Estimates, from a fitted model

# ML-estimated lattice parameter a [Å]; ML-estimated hardness [GPa]; ML-estimated energy of formation [eV per atom]; ML-estimated Young's modulus [GPa]; ML-estimated thermal conductivity [W m⁻¹ K⁻¹]
InSe0.3Te0.7 (Fm-3m): 6.70 1.44 -0.44 44.4 17.8
LiYbS2 (Fd-3m): 4.831 2.94 -2.0 83 2.65
Fe27Ni57Ge16 (Pm-3m): 4.118 3.27 -0.20 189 15.4
Dy3Mg0.5Sn0.15Ge0.85S7 (P63): 9.98 4.66 -1.8 83 1.00
HoV5.9Cr0.1Sn6 (P6/mmm): 5.649 5.0 -0.27 187 3.59
BaCoAl3 (I4mm): 5.922 5.0 -0.37 95 9.7
Ho2Si0.15Ni1.63In (P4/mbm): 8.39 4.69 -0.58 104 12.8
Ni2Sn4O (Fd-3m): 8.62 4.62 -0.50 103 16.0
La0.01Pr0.99 (P63/mmc): 3.809 0.405 -0.06 36.6 10.1
KTc2Pb2O6F (P63/mmc): 5.372 4.00 -1.7 92 1.40
Lu0.17Gd0.83VO4 (I41/amd): 7.23 6.3 -3.2 127 7.4
YbFe0.85Ru0.15AsO (P4/nmm): 3.846 5.5 -1.8 118 2.98
Ca3.4Ho0.6Sb3 (I-43d): 9.61 2.55 -1.2 66 1.14
CeCu0.999Ag0.111As2 (P4/nmm): 4.214 3.80 -0.9 108 4.49
Mn2.93Pt0.07In (P-43m): 5.797 4.37 -0.05 118 5.00
EuTb4S8 (P63/mmc): 7.12 3.35 -2.3 95 1.46
SrBi2Sn2 (P4/nmm): 5.283 1.39 -0.43 46.2 10.0
Zn0.028Cu0.972 (Fm-3m): 5.132 2.49 -0.01 130 303
EuFe2Ge2 (P4/nmm): 4.037 4.39 -0.44 116 6.8
Y3Sb4Au2.85Pt0.15 (I-43d): 10.47 4.10 -0.9 108 1.61
Nb6Fe23 (Fm-3m): 6.51 8.9 -0.09 227 17.4
Cu4TeSe5 (I4/m): 8.41 2.60 -0.15 68 9.3
Cd0.02Ba0.98S (Fm-3m): 7.02 1.84 -2.4 65 3.61
Cd0.96Zn0.04S (P63mc): 4.126 1.21 -0.79 48.9 8.2
CaTi4CuO10 (P4/ncc): 7.46 9.8 -3.0 185 2.18
Y2Fe14.45Co2.55N3.1 (R-3m): 6.48 8.4 -0.25 194 10.6
La3SSb5 (P63/mcm): 8.37 2.86 -1.3 79 7.9
NaNiAg3As6C6 (P312): 7.85 3.48 0.60 31.3 2.38
Mn0.76Ni0.24In2O4 (Fd-3m): 9.48 7.9 -1.9 147 6.5
CePtCd0.4Mg0.6 (P-62m): 7.82 4.10 -0.9 82 8.9
Cu2Si (R-3m): 4.963 6.3 -0.05 142 78
SrAs13 (Fm-3c): 9.76 3.25 -0.16 54 1.40